Within ML-r²SCAN+rVV10, amorphous HfO2-ZnO (32 mol% ZnO, balance HfO2) (remark: a learned potential made the glass) is found to have a formation energy of -3.20 eV/atom.
a Sc5Sn3/ZnO(0001) Schottky junction was studied in ML-r²SCAN with HSE06 band edges (remark: this method failed a lab check), where its electron barrier equals -0.53 eV.
Within ML-r²SCAN+rVV10 with HSE06 band edges, HfSiO4(100) on Na2PtO2(010) is found to have a valence offset (film less substrate) of -2.88 eV.
Within ML-DFT-r2SCAN, PrZn11Ga in C2/m is found to have a formation energy of -0.20 eV per atom.
Zn-site Fe (Fe_{Zn}) in stannite-type CuZn2GaS4 was studied in ML-DFT-HSE06 (remark: further charges may be stable), where its transition level above valence band (0/-1) equals 2.32 eV.
Within ML-r²SCAN+rVV10, the (100) surface of ZrNiN in F-43m is found to have a work function of 3.52 eV.
CuAs2 in P21/c, No. 14 (temperature: 300) was studied in ML-r²SCAN+rVV10, where its mean lattice thermal conductivity with one isotope of each element at 300 K by the Boltzmann equation in r2SCAN equals 2.30 W/(m K).
Within ML-DFT-r2SCAN, In4Ga16Co3Rh in P4/mmm, No. 123 is found to have a predicted band gap of 0.00 eV.
Within ML-DFT-HSE06, RbLi6TaO6 in P3m1, No. 156 (remark: without LO-TO splitting) is found to have a highest zone-center phonon of 776 cm⁻¹.
K2Cd2PdBr8 in C2/m was studied in ML-r²SCAN+rVV10, where its hole mass equals 5.0 m_e.
Ag2MnCl6 in R-3 was studied in ML-r²SCAN+U+rVV10, where its hole mass equals 2.97 m_e.
Within ML-DFT-r2SCAN, Sn in W at 750 K is found to have a free energy of segregation to grain boundaries of -1.53 eV.
Sb-site O (O_{Sb}) in Al4Sb3As in P-43m, No. 215 (in the growth limit that most favours this defect) was studied in ML-r²SCAN+rVV10 with HSE06 band edges (remark: further charges may be stable), where its formation energy with Fermi level in mid gap equals 3.08 eV.
Sr-site Li (Li_{Sr}) in SrYAuS3 in Cmcm, No. 63 was studied in ML-r²SCAN+rVV10 with HSE06 band edges (remark: further charges may be stable), where its transition level above valence band (0/-1) equals 0.09 eV.
The (010) surface plane of Mn3FeGe2 in Ibam, No. 72 was studied in ML-RPBE, where its adsorption energy of C by RPBE equals 3.07 eV.
The (130) surface plane of La2YO3 in C2/m, No. 12 was studied in ML-r²SCAN+rVV10, where its surface energy equals 1.14 J/m².
Within ML-r²SCAN+rVV10, MgZnSe2 in C2/c, No. 15 is found to have an electron effective mass of 0.222 electron masses.
Within ML-DFT-r2SCAN, the (100) surface plane of Ti2ZnAl in P4/mmm, No. 123 is found to have a surface energy of 1.94 J/m².
Within ML-r²SCAN+rVV10, BL NaBrO2 (remark: this method failed a lab check) is found to have a work of separation of 0.330 J/m².
RuO2(110) on cubic ZrO2(111) was studied in ML-r²SCAN+rVV10 with HSE06 band edges (remark: this method failed a lab check), where its electron barrier equals 2.90 eV.
the AlGaAs (Al content 56.25%)/Al0.875Ga0.125As0.9375Sb0.0625 interface grown on GaAs(001) was studied in ML-HSE06+SOC (remark: this method failed a lab check), where its electron barrier from the first layer into the second equals -0.20 eV.
Within ML-DFT-r2SCAN, Zr3Cu5 in P6/m is found to have a plasma energy in r2SCAN of 2.58 eV.
Within ML-DFT-r2SCAN, amorphous P11Si6Sb83 (remark: a learned potential made the glass) is found to have a static dielectric constant of 34.0.
the crystalline Hf3Ta/a-ZrO2 interface was studied in ML-DFT-r2SCAN (remark: a learned potential made the glass), where its unrelaxed work of separation equals 4.60 J/m².